tungsten silicide W2Si [P-31m], vacancy-mediated tungsten self-diffusion, path: the easiest; ML-r2SCAN on a learned potential's paths; diffusion barrier: 2.71 eV
amorphous Sb70Se21S9; ML-r2SCAN+rVV10 (remark: a learned potential made the glass); gravimetric density: 5.65 g/cc
Sr2SiO4 (distrontium silicate) [P2_1/c], v_Si^0 center, at the Si-rich extreme; ML-DFT (r2SCAN); energy of formation: 12.63 eV
lithium silicide Li2Si [I4/mcm], (001)-oriented surface; ML-DFT (PBEsol); E_surf: 0.75 J/m2
Zr19.5Ga9.1Hf6.3O65.2 glass; ML-r2SCAN+rVV10 (remark: a learned potential made the glass); Young's modulus: 135 GPa
Ge–La–Ti–O–N glass (19.7 at.% Ge, 18.5 at.% La, 1.2 at.% Ti, 43.1 at.% O and 17.6 at.% N); ML-DFT (r2SCAN) (remark: a learned potential made the glass); predicted band gap including tail states: 2.94 eV
amorphous Hf71Pd29 oxide; ML-r2SCAN+rVV10 (remark: a learned potential made the glass); ΔE_form: -3.03 eV per atom
TiSb2F8 [C2/c]; ML-r2SCAN+U; conduction-band effective mass: 14.3 m₀
PbHfO3/BiSc0.75Al0.25O3 heterojunction (substrate: BaZr0.5Sn0.5O3(001)); an ML model of a dielectric-dependent hybrid with spin–orbit coupling (remark: this method failed a lab check); conduction band discontinuity ΔEc (positive if higher in BiAl0.25Sc0.75O3): -0.23 eV
Ti2SiGe3 [Amm2]; ML-DFT (r2SCAN); G-modulus: 92 GPa
calcium bismuth oxide CaBi2O4 [P-1], (1-10)-oriented surface; ML-RPBE; RPBE adsorption energy of O: 2.62 eV
Na3SbTe3 (100) surface [P2_13]; ML-DFT (r2SCAN); ionization potential (IP): 4.93 eV
Ti3Gd16O6N16 (011) surface [P-1]; ML-DFT (r2SCAN); ionization potential (IP): 3.66 eV
I-42d AgAlTe2(101) on P212121 BaSiO3(001); ML-r2SCAN+rVV10 with HSE06 band edges; valence band discontinuity ΔEv (positive if higher in AgAlTe2): 2.66 eV
monoclinic Ba3P14(010) on cubic La2Zr2O7(110); ML-r2SCAN+rVV10 (remark: this method failed a lab check); W_sep: 0.52 J/m2
Bi7Si6SbO24 [R3]; ML-hybrid DFT (HSE06); predicted band gap: 4.23 eV
I4/mmm Ba2SnO4(001) on P-421m BaSe3(100); ML-r2SCAN+rVV10 with HSE06 band edges; valence band discontinuity ΔEv (positive if higher in Ba2SnO4): 0.15 eV
amorphous In53Hf33Zn14 oxide; ML-r2SCAN+rVV10 (remark: a learned potential made the glass); gravimetric density: 7.66 g/cc
AlAs0.375P0.625/ZnSe0.6875Te0.3125 on GaAs(001); ML-HSE06 with spin–orbit coupling (remark: this method failed a lab check); conduction band discontinuity ΔEc (positive if higher in ZnSe0.6875Te0.3125): 0.29 eV
Hf2CuAs3 [P-4m2]; ML-DFT (r2SCAN); plasma energy ħω_p: 4.39 eV
GeAsS glass (atomic ratio Ge:As:S = 39:17:44); ML-r2SCAN+D3 (remark: a learned potential made the glass); energy of formation per atom: -0.12 eV per atom
Hg0.125Cd0.125Mg0.75Te/Mg0.6875Zn0.3125Te heterojunction (substrate: CdTe(001)); ML-HSE06 with spin–orbit coupling (remark: this method failed a lab check); valence band discontinuity ΔEv (positive if higher in Hg0.125Cd0.125Mg0.75Te): -0.04 eV
glassy CoNbB (atomic ratio Co:Nb:B = 70:22:8); ML-DFT (r2SCAN) (remark: a learned potential made the glass); gravimetric density: 8.72 g/cc
ScAu on Ga2AsSb(001); ML-r2SCAN with HSE06 band edges (remark: this method failed a lab check); n-type Schottky barrier height: -0.12 eV
Pd(111)/HfO2(210) (polar orthorhombic hafnia structure) stack; ML-r2SCAN+rVV10 with HSE06 band edges; n-type Schottky barrier height: 3.38 eV
La6PtP2Sb3 [C2/m]; ML-r2SCAN+rVV10; plasma energy ħω_p: 1.84 eV
LiAlBi2S2O3 [I4/mmm]; ML-DFT (r2SCAN); r2SCAN-BTE orientationally averaged lattice thermal conductivity at room temperature in the isotopically pure limit: 2.74 W/m·K
SiGe(110) covered by ZrRu2; ML-DFT (r2SCAN); interfacial energy σ: -0.03 J/m2
calcium ruthenium fluoride CaRuF6 [P-1], 300 K; ML-DFT (r2SCAN); lattice contribution to thermal conductivity in the isotopically pure limit: 1.54 W/m·K
Ir [Fm-3m], dilute Se solute; ML-DFT (r2SCAN); dissolution energy from the elemental solute: 2.83 eV
calcium palladium carbide CaPd2C2 [R32]; ML-r2SCAN, quasi-harmonic to first order; r²SCAN orientation-averaged coefficient of linear thermal expansion at room temperature: 9.4 ppm/°C
N-terminated diamond(110) covered by V3Si; ML-DFT (r2SCAN); interfacial energy σ: 4.61 J/m2